Surrogate-model predictions

Q: What does ML-predicted HSE06 give for P<sub>Si</sub>–Ru<sub>Si</sub> in 4H-silicon carbide [#186] (remark: shallow levels aren't counted)?
A: The (0/-1) acceptor level above the valence band is 3.1 eV.